Surrogate-model predictions

When P<sub>O</sub>-Ge<sub>La</sub> in hexagonal lanthanum oxide is calculated with surrogate DFT-HSE06, the complex binding energy (positive means attraction) for neutral defects is 3.23 eV.
We ran ML-predicted DFT-HSE06 on Zn<sub>i</sub> migration in diamond-cubic carbon (+2 charge state) and found that its migration barrier is 1.34 eV.
We ran estimated DFT-r2SCAN on silicon-vacancy-assisted migration of silicon-site ruthenium in 4H-silicon carbide (-2 charge state) and found that its migration barrier is 3.65 eV.
When Sn migration by the vacancy mechanism in CoSi2 in Fm-3m (fluorite-type, on Si's site, paired with a vacancy of Si) is calculated with ML-estimated DFT-r2SCAN, the migration barrier is 2.12 eV.
When Ni<sub>i</sub>-N<sub>O</sub> in θ-alumina in C2/m, no. 12 is calculated with surrogate DFT-HSE06 (remark: shallow levels aren't counted), the E(3+/2+) - E<sub>VBM</sub> is 0.2 eV.
When Sn<sub>Hf</sub>-Mn<sub>Hf</sub> in ferroelectric orthorhombic hafnium oxide is calculated with estimated DFT-HSE06 (remark: shallow levels aren't counted), the E(0/−) - E<sub>VBM</sub> is 2.14 eV.
We ran estimated DFT-HSE06 on F on O's site next to interstitial Ni in rutile GeO2 in P42/mnm and found that its complex binding energy (positive means attraction) for F<sub>O</sub><sup>•</sup> + Ni<sub>i</sub><sup>•</sup> -> (F<sub>O</sub>–Ni<sub>i</sub>)<sup>••</sup> is -0.37 eV.
We ran surrogate DFT-HSE06 on Y on Al's site next to interstitial Co in wurtzite AlN in P63mc and found that its complex binding energy (positive means attraction) for Y<sub>Al</sub><sup>×</sup> + Co<sub>i</sub><sup>••</sup> -> (Y<sub>Al</sub>–Co<sub>i</sub>)<sup>••</sup> is 0.27 eV.
We ran ML-estimated DFT-HSE06 on Se<sub>As</sub>-O<sub>As</sub> in gallium arsenide and found that its complex binding energy (positive means attraction) for E<sub>F</sub> = E<sub>v</sub> + E<sub>g</sub>/2 is 0.12 eV.
When Ta<sub>Si</sub>-Ge<sub>Si</sub> in beta-silicon nitride in P6<sub>3</sub>/m, no. 176 is calculated with ML-estimated DFT-HSE06, the complex binding energy (positive means attraction) for E<sub>F</sub> = E<sub>v</sub> + E<sub>g</sub>/2 is 0 eV.
We ran surrogate DFT-HSE06 on K<sub>i</sub>-Be<sub>Ga</sub> in gallium antimonide and found that its complex binding energy (positive means attraction) for neutral defects is 1.03 eV.
We ran estimated DFT-HSE06 on N<sub>O</sub>-Be<sub>Ti</sub> in anatase titanium dioxide in I4<sub>1</sub>/amd, no. 141 (remark: shallow levels aren't counted) and found that its E(3+/3−) - E<sub>VBM</sub> is 2.62 eV.
When vanadium migration by the interstitial mechanism in Ge in Fd-3m (diamond-cubic, charge 0) is calculated with surrogate DFT-HSE06, the migration barrier is 0.87 eV.
We ran ML-DFT-HSE06 on Na<sub>i</sub>-Na<sub>i</sub> in 2H-molybdenum disulfide in P6<sub>3</sub>/mmc, no. 194 and found that its complex binding energy (positive means attraction) for neutral defects is -0.37 eV.
We ran ML-DFT-HSE06 on gallium-vacancy-assisted migration of gallium-site lithium in gallium nitride (-5 charge state) and found that its migration barrier is 1.97 eV.
We ran estimated DFT-HSE06 on a vacancy of Zn next to a vacancy of Zn in ZnTe in F-43m (remark: shallow levels aren't counted) and found that its E(3−/4−) - E<sub>VBM</sub> is 1.68 eV.
We ran ML-estimated DFT-HSE06 on Ag on Si's site next to interstitial Li in diamond cubic Si in Fd-3m and found that its complex binding energy (positive means attraction) for p-type limit, E<sub>F</sub> = E<sub>v</sub> is 0.26 eV.
When F<sub>i</sub>-Sc<sub>Si</sub> in alpha-quartz silica is calculated with ML-DFT-HSE06 (remark: shallow levels aren't counted), the E(−/2−) - E<sub>VBM</sub> is 3.43 eV.
We ran surrogate DFT-HSE06 on Ta<sub>Ga</sub>-Mg<sub>In</sub> in CuAu-type In<sub>0.5</sub>Ga<sub>0.5</sub>As (ordered mixed crystal) (remark: shallow levels aren't counted) and found that its E(+/0) - E<sub>VBM</sub> is 0.61 eV.
We ran ML-predicted DFT-HSE06 on Si<sub>Hf</sub>-Na<sub>Zr</sub> in monoclinic ordered Hf<sub>0.5</sub>Zr<sub>0.5</sub>O<sub>2</sub> in Pc, no. 7 (ordered mixed crystal) and found that its complex binding energy (positive means attraction) for neutral defects is 1.39 eV.
We ran surrogate DFT-HSE06 on Va<sub>Zn</sub>-Be<sub>Zn</sub> in zinc oxide and found that its complex binding energy (positive means attraction) for n-type limit, E<sub>F</sub> = E<sub>c</sub> is 0.18 eV.
We ran ML-estimated DFT-HSE06 on Ga<sub>In</sub>-F<sub>P</sub> in indium phosphide and found that its complex binding energy (positive means attraction) for neutral defects is 0.44 eV.
When K<sub>i</sub>-Te<sub>O</sub> in sinoite (disilicon dinitride oxide) is calculated with surrogate DFT-HSE06, the complex binding energy (positive means attraction) for p-type limit, E<sub>F</sub> = E<sub>v</sub> is -0.79 eV.
When Fe<sub>i</sub>-Va<sub>Si</sub> in zinc blende Si<sub>0.5</sub>Ge<sub>0.5</sub> (ordered mixed crystal) is calculated with ML-DFT-HSE06, the complex binding energy (positive means attraction) for E<sub>F</sub> = E<sub>v</sub> + E<sub>g</sub>/2 is 1.32 eV.
We ran ML-predicted DFT-r2SCAN on molybdenum-vacancy-assisted migration of molybdenum-site antimony in molybdenum and found that its migration barrier is 1.72 eV.
We ran ML-estimated DFT-HSE06 on Li<sub>i</sub>-F<sub>O</sub> in β-gallium oxide in C2/m, no. 12 and found that its complex binding energy (positive means attraction) for neutral defects is -0.39 eV.
We ran surrogate DFT-HSE06 on F<sub>i</sub>-As<sub>O</sub> in tetragonal zirconium silicate in I4<sub>1</sub>/amd, no. 141 (remark: shallow levels aren't counted) and found that its E(2+/+) - E<sub>VBM</sub> is 2.22 eV.
We ran ML-predicted DFT-HSE06 on Zr<sub>Ga</sub>-In<sub>Ga</sub> in gallium phosphide (remark: shallow levels aren't counted) and found that its E(+/0) - E<sub>VBM</sub> is 1.82 eV.
When Zn<sub>Mg</sub>-K<sub>Mg</sub> in magnesium oxide is calculated with ML-predicted DFT-HSE06, the complex binding energy (positive means attraction) for K<sub>Mg</sub><sup>•</sup> + Zn<sub>Mg</sub><sup>•</sup> -> (K<sub>Mg</sub>–Zn<sub>Mg</sub>)<sup>••</sup> is 0.32 eV.
We ran surrogate DFT-r2SCAN on zinc-vacancy-assisted migration of zinc-site molybdenum in zinc selenide (-2 charge state) and found that its migration barrier is 1.57 eV.
When nickel-vacancy-assisted migration of nickel-site germanium in orthorhombic nickel monosilicide is calculated with ML-predicted DFT-r2SCAN, the migration barrier is 2.33 eV.
When interstitial vanadium diffusion in zinc blende boron arsenide (neutral) is calculated with ML-estimated DFT-r2SCAN, the migration barrier is 2.64 eV.